ML estimates for possibly hypothetical materials

NbIr in Cmmm, (011) surface by ML-DFT (r2SCAN) -> work function 4.38 eV
amorphous 87Ta₂O₅·13La₂O₃ by ML-r2SCAN+rVV10 (remark: a learned potential made the glass) -> density 7.44 g/cm³
P63/mmc MoSe2(0001) on P4/nmm LaSF(001) by ML-r2SCAN+rVV10 with HSE06 band edges -> valence offset (film less substrate) 1.58 eV
Bi₁₂Zr₁₀O₃₄(BO₄)(PO₄) in Cm, No. 8 by ML-DFT (r2SCAN) -> estimated band gap 3.22 eV
a-Si₀.₅₈Al₀.₂₁Sr₀.₂₁O₁.₃₇₆N₀.₂₀₆ by an ML model of a learned potential -> density 2.99 g/cm³
LuScPd in C2/m, No. 12 by ML-DFT (r2SCAN) -> energy of formation -0.62 eV per atom
Ba₂Pd₇ZnP₃ in I-42m, No. 121 by ML-DFT (r2SCAN) -> plasma frequency 2.89 eV
1L arsenene contacted by NbN(100) by ML-r2SCAN+rVV10 with HSE06 band edges (remark: this method failed a lab check) -> electron barrier 0.34 eV
CdSnP4 in C2221 by ML-HSEsol (remark: without LO-TO splitting) -> top optical phonon 449 cm⁻¹
Hf3In2CoNi2P2 in P3m1 by ML-DFT (r2SCAN) -> plasma frequency 2.46 eV
BaAgSeF in P4/nmm, No. 129, europium replacing silver by ML-DD-RSH-CAM (remark: further charges may be stable) -> transition level above valence band (+1/0) 2.68 eV
ZrGeTe₃ in Pnma, No. 62 by ML-r2SCAN+rVV10 -> shear modulus 12.9 GPa